According to ML-r2SCAN+rVV10, Cu(100) on CaSc2O4(001) (remark: this method failed a lab check) has a work of separation of 1.20 J/m^2.
According to ML-r2SCAN and r2SCAN+rVV10, orthorhombic NaCuHfS3 [Cmcm] has an optical permittivity ε_opt of 7.07.
At the ML-r2SCAN+rVV10 with HSE06 band edges level, P6/mmm TaB2(0001) on R-3c Al2O3(01-12) (remark: this method failed a lab check) shows an n-SBH of 3.37 eV.
According to ML-r2SCAN meta-GGA, largely disordered AgPd in contact with Al2O3 (remark: a learned potential made the glass) has a rigid work of separation of 0.87 J/m^2.
At the ML-HSE06 with spin–orbit coupling level, the InAs/InP1−xSbx (x = 0.3125) heterojunction, pseudomorphic on In0.125Ga0.875Sb(001) (remark: this method failed a lab check) shows a valence-band offset (InAs minus InP0.6875Sb0.3125) of -0.11 eV.
According to ML-r2SCAN meta-GGA, the Mo3P/InP(110) metal-semiconductor junction has an interfacial energy γ of 1.06 J/m^2.
According to ML-r2SCAN with HSE06 band edges, a scandium interstitial in rhombohedral Sc3AlO6 [R-3] (in the growth limit that most favours this defect) (remark: further charges may be stable) has an energy of defect formation with the Fermi level at the gap centre of 0.79 eV.
According to ML-r2SCAN meta-GGA, tetragonal Y2Mg6Be3Hg3Se15 [I-42m] has an isotopically pure average lattice thermal conductivity at 300 K (r2SCAN, BTE) of 1.36 W/mK.
According to ML-r2SCAN meta-GGA, a (101) slab of triclinic HfMg5Co6Ir14 [P1] has a work function φ of 4.36 eV.
At the ML-r2SCAN meta-GGA level, a-SiO2/(Ca,Ge)Ox/a-HfO2 (Ca:Ge = 50:50 in the interlayer) (remark: a learned potential made the glass; this method failed a lab check; the HfO2 is largely crystalline) shows a threshold-voltage change (ΔVTH) of -0.467 V.
At the ML-r2SCAN meta-GGA level, triclinic RbNaY2O4 [P-1] shows a hole effective mass mp* of 4.1 m₀.
At the ML-r2SCAN meta-GGA level, hexagonal Al2(HFeO3)3 [P63/m] shows a heat of formation of -1.93 eV atom⁻¹.
At the ML-r2SCAN meta-GGA level, PtSr in contact with HfSiO4 (remark: a learned potential made the glass) shows a rigid work of separation of 1.74 J/m^2.
According to ML-r2SCAN+rVV10, triclinic K4SiSnPt2S8 [P-1] has a heat of formation of -1.02 eV atom⁻¹.
According to ML-r2SCAN meta-GGA, monoclinic KSb(PO4)2 [C2/m] has a me* of 1.00 m₀.
According to ML-r2SCAN meta-GGA, tetragonal SrNi3B3Ir2 [P4/nmm] has a heat of formation of -0.38 eV atom⁻¹.
According to ML-r2SCAN meta-GGA, monoclinic TlCr4VS8 [Cm] has a r2SCAN electronic dielectric constant of 9.9.
At the ML-PBE0 level, monoclinic Be4TiN4 [C2/c] shows an estimated band-gap energy of 3.34 eV.
According to ML-r2SCAN+D3, non-crystalline Ge22Te39Se23O16 (remark: a learned potential made the glass) has an estimated gap without tail states of 1.31 eV.
At the ML-HSE06 hybrid DFT level, amorphous Sc58Ge42 oxynitride with 36% N (remark: a learned potential made the glass) shows an estimated energy gap including band tails of 3.80 eV.
According to ML-r2SCAN meta-GGA, amorphous La59Si35Ti6 oxynitride with 40% N (remark: a learned potential made the glass) has an energy of formation of -2.59 eV atom⁻¹.
At the ML-r2SCAN+rVV10 with HSE06 band edges level, CdF2(111) with a SrZnO2(001) overlayer shows a valence-band offset (SrZnO2 minus CdF2) of 2.79 eV.
According to ML-r2SCAN+rVV10, non-crystalline Ta26Se49S25 (remark: a learned potential made the glass) has a Young's modulus of 32.9 GPa.
According to ML-optB86b-vdW, tetragonal Ba15La3In2Cu [P4222] has a heat of formation of -0.07 eV atom⁻¹.
At the ML-r2SCAN+rVV10 with HSE06 band edges level, LaRhO3(100) with a KAs(001) overlayer shows a valence-band offset (KAs minus LaRhO3) of 0.88 eV.
According to ML-r2SCAN meta-GGA, hexagonal MgPb2 [P63/mmc] has a bare plasma frequency ωpl of 5.53 eV.
According to ML-r2SCAN+rVV10, C13H9BrO4 [P21] has a me* of 7.5 m₀.
According to ML-r2SCAN+rVV10, non-crystalline 86.9P2O5·7.5ZrO2·5.6WO3 (remark: a learned potential made the glass) has a mass per unit volume of 2.75 g cm⁻³.
According to ML-r2SCAN meta-GGA, a (101) slab of orthorhombic LSAO [Pnma] has an E_vac − E_VBM of 4.55 eV.
According to ML-r2SCAN meta-GGA, triclinic Hf8Sc2Ge3P3Rh13 [P-1] has a shear modulus of elasticity of 84 GPa.
At the ML-r2SCAN+rVV10 level, K(110) on Si-ended V3Si(111) (A15 structure) (remark: this method failed a lab check) shows a work of separation of 1.06 J/m^2.
According to ML-r2SCAN meta-GGA, the (100) surface of Y9TmFe14Si14 [I-43m] has a work function φ of 3.64 eV.